Estimated by a model fitted to DFT

ML-HSE06 predicts that a nearest-neighbor pair of substitutional scandium on the zinc sublattice and copper in place of one zinc atom in wurtzite ZnO [P63mc] has a pair binding energy for a Fermi level at mid-gap of 0.1 eV.
surrogate r2SCAN gives the +2 state of Ta in interstitial configuration in zinc-blende ZnS a diffusion barrier of 1.01 eV.
ML-predicted HSE06 predicts that migration of interstitial La in BN [P63/mmc] (hexagonal, charge +3) has a long-range migration barrier of 0.86 eV.
ML-estimated HSE06 predicts that tin replacing an indium atom beside lanthanum replacing an indium atom in In0.5Ga0.5As, with In and Ga in alternate (001) planes (the real alloy is mostly random) has a binding energy of the pair in charge state +1 of 0.01 eV.
estimated HSE06 gives a Be_Si substitution next to an extra, interstitial H atom in 3C-SiC (remark: shallow levels aren't counted) an energy of the 0/-1 transition above the valence band top of 0.45 eV.
ML-predicted HSE06 predicts that a complex of an As atom occupying a Mg site and substitutional P on the O sublattice in MgO [Fm-3m] has a binding energy (positive if they attract) (As_Mg(+1) + P_O(-1) → As_Mg–P_O(0)) of 2.26 eV.
ML-r2SCAN gives Fe atom at an interstitial site in charge state +3 in bixbyite Sc2O3 a migration barrier of 1.54 eV.
ML-predicted HSE06 predicts that S on O's site next to interstitial H in alpha-Al2O3 has an energy lowering upon pairing, S_O(0) + H_i(+1) → S_O–H_i(+1) of 0.7 eV.
surrogate r2SCAN predicts that the Cl_F-V_F pair carrying total charge +1 in fluorite CaF2 has a long-range migration barrier of 1.76 eV.
ML-HSE06 predicts that the Pd_Si-K_i pair in silicon has an energy lowering upon pairing, Pd_Si(-1) + K_i(+1) + e⁻ → Pd_Si–K_i(-1) of 0.76 eV.
ML-HSE06 predicts that diffusing Pt interstitials with charge +1 in ZrO2 [P21/c] (monoclinic) has a rate-limiting migration barrier of 2.8 eV.
ML-estimated HSE06 predicts that the first-neighbour pair formed by the O vacancy and Lu at a site normally held by Hf in polar orthorhombic HfO2 [Pca21] has a binding energy (positive if they attract) (Lu_Hf(-1) + v_O(0) → Lu_Hf–v_O(-1)) of 0.03 eV.
ML-HSE06 predicts that a Cd atom occupying a Ga site paired with an Y atom occupying a Ga site in monoclinic Ga2O3 has an association energy for Cd_Ga(+1) + Y_Ga(0) → Cd_Ga–Y_Ga(+1) of 0.08 eV.
ML-predicted HSE06 gives niobium at a molybdenum site next to tantalum at a molybdenum site in bulk 2H-MoS2 a binding energy when E_F lies at the valence band's top of -0.22 eV.
ML-HSE06 predicts that Ca on In's site next to N on O's site in bixbyite In2O3 (remark: shallow levels aren't counted) has a thermodynamic +2/+1 level above the valence band of 1.76 eV.
estimated HSE06 predicts that one Co atom in an interstitial position with an extra Cl atom between lattice sites as its nearest neighbour in wurtzite BeO has an energy lowering upon pairing, Cl_i(-1) + Co_i(-1) → Cl_i–Co_i(-2) of 0.95 eV.
surrogate HSE06 gives Nb on Ge's site next to Se on O's site in tetragonal GeO2 (remark: shallow levels aren't counted) a transition level above valence band (+3/+2) of 0.55 eV.
surrogate HSE06 gives substitutional P on the N site and Y substituting for Ga side by side in wurtzite GaN (remark: shallow levels aren't counted) a +4/+1 thermodynamic level (from VBM) of 0.13 eV.
surrogate HSE06 gives the -1 state of vacancy-mediated N_Te (V_Te partner) in CdTe (zinc-blende) a migration barrier of 1.93 eV.
ML-predicted HSE06 predicts that a complex of F on the O site and an extra, interstitial Co atom in hafnon, HfSiO4 has a binding energy, neutral complex from neutral partners of 2.29 eV.
ML-HSE06 predicts that As at a site normally held by N with Y at a site normally held by Al as its nearest neighbour in wurtzite AlN [P63mc] has a binding energy, neutral complex from neutral partners of -0.19 eV.
surrogate HSE06 gives the O interstitial directly beside a single Fe atom replacing Zn in crystalline InGaZnO4, with Ga and Zn ordered in rows a binding energy (positive if they attract) (Fermi level at the conduction band's bottom) of 0.44 eV.
estimated r2SCAN gives interstitial H diffusion in SiO2 [P3221] (α-quartz, charge -1) a migration barrier of 0.77 eV.
estimated HSE06 predicts that Si substituting for N next to a Mn interstitial in beta-Si3N4 [P63/m] (remark: shallow levels aren't counted) has a location of ε(+2/+1) above the valence band edge of 2.23 eV.
estimated r2SCAN gives Au interstitial, q = -1 in zinc-blende ZnSe a rate-limiting migration barrier of 0.78 eV.
surrogate HSE06 gives a complex of B replacing a C atom and a H interstitial in diamond (remark: shallow levels aren't counted) a ε(-1/-2) − E_V of 5.05 eV.
surrogate HSE06 gives a nearest-neighbor pair of an extra, interstitial C atom and substitutional Ti on the Hf sublattice in Hf0.5Zr0.5O2 in hafnia's polar orthorhombic form, with Hf and Zr in alternate (001) planes a binding energy in the neutral charge state of 0.89 eV.
ML-estimated HSE06 gives the nearest-neighbour pair of the Al_La substitutional defect and a single Nb atom replacing La in A-type La2O3 (remark: shallow levels aren't counted) a 0/-1 ionization level above the VBM of 4.79 eV.
ML-estimated r2SCAN gives lanthanum migration by the interstitial mechanism in YOF [R-3m] (rhombohedral, charge +3) an energy barrier for diffusion (excluding formation) of 2.47 eV.
ML-estimated HSE06 gives the Br_O-F_O pair in anatase TiO2 (remark: shallow levels aren't counted) a transition level below conduction band (+4/+2) of 2.72 eV.